Surrogate-model predictions

estimated r²SCAN+rVV10 gives InBi(102)/MoP(0001) a work of separation of 2.83 J/m².
estimated r²SCAN+rVV10 gives rhombohedral LaAlO₃(01-12)/Y₃TaO₇(010) a work of separation of 2.6 J/m².
estimated r²SCAN+rVV10 predicts that FeAl₆(001)/YGa₂(0001) has a work of separation of 2.53 J/m².
estimated r²SCAN+rVV10 predicts that CuSe₂(010)/CuInTe₂(110) (remark: this method failed a lab check: work of separation) has a work of separation of 0.28 J/m².
estimated r²SCAN+rVV10 predicts that Ag₂O₃(010)/MnPS₃(001) has a work of separation of 0.75 J/m².
estimated r²SCAN+rVV10 gives CoSi(110)/YAg(110) a work of separation of 2.96 J/m².
estimated r²SCAN+rVV10 gives the MoO₂(100)/Ta(110) interface (remark: this method has passed no lab check, and failed one on pairs that react) a work of separation of 3.45 J/m².
estimated r²SCAN+rVV10 predicts that MgBe₂N₂(10-11)/InGaZnO₄(11-20) has a work of separation of 1.58 J/m².
estimated r²SCAN+rVV10 gives Be(0001)/Ni₃Ge(111) a work of separation of 3.68 J/m².
estimated r²SCAN+rVV10 gives Pm-3m NdHg(110) on Ibam V6Si5(011) a work of separation of 2.43 J/m².
estimated r²SCAN+rVV10 predicts that the Al₂SiO₅(101)/Ag(111) interface (remark: this method failed a lab check: a work of adhesion's change between two substrates) has a work of separation of 0.55 J/m².
estimated r²SCAN+rVV10 predicts that I4/mcm Ba3TiS5(001) on P4/nmm SnO(001) has a work of separation of 0.48 J/m².
estimated r²SCAN+rVV10 gives R-3m RbYS2(10-14) on R-3m RbNdS2(10-14) a work of separation of 0.97 J/m².
estimated r²SCAN+rVV10 gives FePd(001)/NbIr₃(100) a work of separation of 6.5 J/m².
estimated r²SCAN+rVV10 predicts that SrMg(110)/orthorhombic BaTiO₃(100) (remark: this method failed a lab check: work of separation) has a work of separation of 1.81 J/m².
estimated r²SCAN+rVV10 predicts that ThGe(100)/Fe₃O₄(100) has a work of separation of 2.2 J/m².